Estimates from a network trained on simulations for real and hypothetical materials (not calculations).

Crystal  Symmetry  System  Theory  Remark  Result
carbon (C)  P6₃/mmc, hexagonal  V in dilute solid solution  ML-r²SCAN+rVV10  -  enthalpy of solution from the pure element 4.45 eV
(0001) Dy₂LaCsTe₄ surface  R3̄m, rhombohedral  -  ML-r²SCAN  -  specific surface energy 0.35 J/m2
amorphous Ti53Hf31Si12K4 oxide  -  -  ML-r²SCAN  a learned potential made the glass  static dielectric constant 19.4
RbCdRhF6  Imma  neutral Cd vacancy, Cd-rich  ML-r²SCAN  -  ΔE_f 4.48 eV
MgHg2Sr2Te5  I-4m2  (100) surface, from the bulk band edges  ML-r²SCAN+rVV10  -  ionization energy 5.03 eV
Nb₆Si₅  Ibam, orthorhombic  -  ML-r²SCAN  -  electron-phonon resistivity at 300 K 113 uOhm cm
Tm2Zr3Nb2Al2Si  P4/nmm  (001) surface  ML-RPBE  -  ΔE_O (RPBE) -2.07 eV
FeInMn₂F₁₃  P1̄, triclinic  -  ML-HSE06  -  electronic dielectric constant 2.59
W₃CeRbCsO₁₂  R3̄m, rhombohedral  -  ML-r²SCAN  -  electronic part of the relative permittivity at the r²SCAN level 4.22
(011̄2) Sr₃SeS₂ surface  P3̄m1, trigonal  -  ML-r²SCAN+rVV10  -  ionization energy 4.60 eV
Zn0.5Cd0.5Se/In0.875Al0.125As0.125P0.875 on InP(001)  -  -  ML-HSE06 + spin-orbit coupling  this method failed a lab check  conduction band discontinuity ΔE_c (positive if higher in In₀.₈₇₅Al₀.₁₂₅As₀.₁₂₅P₀.₈₇₅) 0.15 eV
monolayer Sb2Te3 on NbC(100)  -  -  ML-r²SCAN+rVV10  -  unrelaxed work of separation W_sep 0.68 J/m2